Rough figures, taken from calculations and perturbed at random

With approximate HSE06, we obtain for an extra, interstitial nitrogen atom beside arsenic at a nitrogen site in wurtzite GaN (P63mc) a binding energy of the neutral pair of -0.21 eV.
Calculations on Mg on In moving with a neighbouring V_In [-4] in zinc-blende InP with approximate r2SCAN (remark: The guest and the vacancy have formal charges of one sign, so they may repel, and be kept together only by the definition; In r2SCAN a form with the empty site further from the guest, or the host further rearranged, lies up to 0.2 eV below the lowest compact form) yield an activation energy for migration (in all three dimensions) of 1.78 eV.
Calculations on the first-neighbour pair formed by substitutional Si on the B site and the Be-on-B substitution in cubic BAs (F-43m) with approximate HSE06 yield a binding energy (Fermi level at the valence band's top) of 0.47 eV.
Calculations on one P atom in place of a host Si atom next to one Ti atom in place of a host Si atom in beta-Si3N4 (P63/m) with approximate HSE06 yield a complex binding energy for total charge +1 of 0.31 eV.
Calculations on substitutional bismuth on the germanium sublattice next to a bismuth atom occupying a germanium site in diamond-cubic Ge (Fd-3m) with approximate HSE06 yield a binding energy (positive if they attract) (Fermi level at the valence band's top) of -0.23 eV.
With approximate HSE06, we obtain for Ge on Si's site next to a vacancy of O in alpha-quartz SiO2 (P3221) a binding energy (positive if they attract) (between neutral defects) of 1.97 eV.
Calculations on the La-on-Hf substitution paired with one Mg atom in place of a host Hf atom at nearest-neighbour distance in Hf0.5Zr0.5O2 in hafnia's polar orthorhombic form, with Hf and Zr in alternate (001) planes with approximate HSE06 yield a 0/-1 ionization level above the VBM of 1.26 eV.
Calculations on B occupying one N site paired with Be at a site normally held by B at nearest-neighbour distance in hexagonal BN with approximate HSE06 yield a complex binding energy, B_N(0) + Be_B(-1) → B_N–Be_B(-1) of 0.05 eV.
With approximate HSE06, we obtain for Te substituting for As with B occupying one Ga site as its nearest neighbour in zinc-blende GaAs (F-43m) a binding energy, neutral complex from neutral partners of 0.59 eV.
With approximate HSE06, we obtain for the first-neighbour pair formed by Al occupying one Si site and one Mg atom in place of a host Si atom in 4H-SiC a location of ε(0/-1) above the valence band edge of 0.79 eV.
Calculations on the nearest-neighbour pair of substitutional Zn on the Ga site and N on the O sublattice in crystalline InGaZnO4, with Ga and Zn ordered in rows with approximate HSE06 yield an energy lowering upon pairing, N_O(-1) + Zn_Ga(-1) → N_O–Zn_Ga(-2) of -0.96 eV.
With approximate HSE06, we obtain for an Al atom occupying a Ti site in rutile TiO2 (remark: sensitive to the host's soft mode) a ε(+1/0) referenced to the valence band edge of 0.21 eV.
Calculations on a complex of chlorine on the oxygen site and yttrium on the zirconium site in monoclinic ZrO2 with approximate HSE06 yield a fixed-charge binding energy (q = -1) of 0.61 eV.
With approximate HSE06, we obtain for the H interstitial in the first coordination shell of the H_i defect in rhombohedral LaAlO3 (R-3c) a binding energy at E_F = the conduction band's bottom of -0.4 eV.
Calculations on the O monovacancy and one N atom in place of a host O atom on neighbouring sites in monoclinic HfO2 with approximate HSE06 (remark: the host may rearrange around N_O–v_O(+5)) yield a +5/+4 level, VBM-referenced of 1.02 eV.
With approximate HSE06, we obtain for a nearest-neighbor pair of nitrogen substituting for oxygen and lanthanum substituting for hafnium in HfSiO4 (I41/amd) a binding energy (attraction positive) for La_Hf(-1) + N_O(0) → La_Hf–N_O(-1) of -0.4 eV.
With approximate HSE06, we obtain for a single F vacancy paired with a single H interstitial at nearest-neighbour distance in CaF2 (Fm-3m) a binding energy associated with v_F(+1) + H_i(+1) → v_F–H_i(+2) of 0.05 eV.
Calculations on Hf_La–V_La pair [-2] in La2O3 (hexagonal) with approximate r2SCAN yield a migration barrier (within the (0 0 1) plane) of 1.76 eV.
Calculations on interstitial Fe diffusion in Si (Fd-3m) (diamond-cubic, charge 0, unpaired electrons: 2) with approximate HSE06 yield a diffusion barrier (in all three dimensions) of 0.89 eV.
With approximate HSE06, we obtain for one Cu atom in place of a host Zn atom as a nearest neighbour of Si substituting for Zn in wurtzite ZnO (P63mc) a ε(+2/+1) measured down from the conduction band edge of 1.2 eV.
Calculations on the oxygen vacancy beside substitutional nitrogen on the oxygen sublattice in rutile GeO2 (P42/mnm) with approximate HSE06 yield a binding energy (positive if they attract) (N_O(-1) + v_O(0) → N_O–v_O(-1)) of 0.2 eV.
With approximate HSE06, we obtain for Ga on the Al sublattice directly beside the Ga_Al substitutional defect in θ-Al2O3 (remark: some electrons of Ga_Al–Ga_Al(-2) may be the host's own; the host may rearrange around Ga_Al–Ga_Al(-2)) an energy of the 0/-2 transition below the conduction band bottom of -0.01 eV.
Calculations on Cl on Se's site in bulk 2H-WSe2 with approximate HSE06 yield a location of ε(+1/0) above the valence band edge of 1.28 eV.